A machine-learned model estimated all of the following values to approximate the stated functional; they are not calculations or measurements. Some random noise has been added.

Next is interstitial Na at the interface of Ge(111) with an overlayer of Sr (remark: an idealized interface), where ML-r2SCAN puts the interface segregation energy (lowest-energy interface site minus semiconductor bulk site) at -1.2 eV.
Evaluating the bulk-to-interface transfer energy (dopant energy at the best interface site minus that in the semiconductor) for La5Si3 (relaxed from COD 1531377) on Ge(111) with a single Be atom replacing Ge at the interface (remark: an idealized interface) with ML-r2SCAN gives -1.30 eV.
In ML-r2SCAN, the interface segregation energy (lowest-energy interface site minus semiconductor bulk site) associated with As at a site normally held by Si where Nb3Ga meets Si(111) (remark: an idealized interface) is -0.71 eV.
For one O atom in an interstitial position at an interface site in the Lu3Si5/Ge(111) stack (remark: an idealized interface), we find the ML-r2SCAN segregation energy (dopant energy at the best interface site minus that inside the semiconductor) to be -3.5 eV.
Next is a single N interstitial placed at the PtGe-on-Si(111) interface (remark: an idealized interface), where ML-r2SCAN puts the interfacial segregation energy at -0.9 eV.
For reference, the ML-r2SCAN interfacial segregation energy (energy at the preferred interface site, taking the semiconductor interior as zero) for substitutional B on the Si site placed at the NbAu2-on-Si(111) interface (remark: an idealized interface) is -0.8 eV.
